To the reader: each result here is what a machine-learned model estimates the named functional would give, not a calculation or measurement. Some random noise has been added.

For a system consisting of the Pd(001)/TaN-terminated tungsten carbide-structured TaN(10-11) interface with chromium at a coverage of 0.83 ML (remark: this method has passed no lab check, and failed one on pairs that react), the ML-estimated r2SCAN+rVV10 work of separation (relaxed separated slabs minus the joined interface, per unit area, with the impurity on its preferred side) is about 4.40 J m-2.
This section concerns the Mo-Au pair (Mo_B–Au_i) in h-BN, whose pair binding energy (neutral defects, energy cost of separating the pair) in ML-estimated DFT-HSE06 is 1.5 eV.
Q: What is the ML-estimated DFT-HSE06 binding energy (positive if they attract) (between neutral defects) for the Bi_Si–Nb_i complex in diamond cubic Si? A: 0.33 eV.
When a vacancy decorated with four Mg on adjacent substitutional sites in Ge (germanium) with one vanadium atom in an interstitial position attached (remark: all defects neutral) is treated with ML-estimated DFT-HSE06, the interstitial-to-cluster binding energy is about 2.4 eV.
Our ML-estimated DFT-r2SCAN estimate of the interface segregation energy (lowest-energy interface site minus semiconductor bulk site) for the chlorine interstitial at the interface that Si(001) forms with V3Ge (remark: an idealized interface) is -0.4 eV.
Next is the hafnium interstitial at the interface that SiGe3(001) forms with Y0.9Hf0.1O1.55 (remark: an idealized interface; a learned potential made the glass), where ML-estimated DFT-r2SCAN puts the interfacial segregation energy at about -4.5 eV.
When the P_Te–F_Te center in zincblende zinc telluride is treated with ML-estimated DFT-HSE06, the binding energy (positive if they attract) (between neutral defects) is 1.8 eV.
For the O–O complex (O_i–O_i) in cubic scandium(III) oxide (Ia-3, #206), the binding energy Eb (> 0 is attractive) for neutral pair from neutral constituents expected from ML-estimated DFT-HSE06 is -0.02 eV.
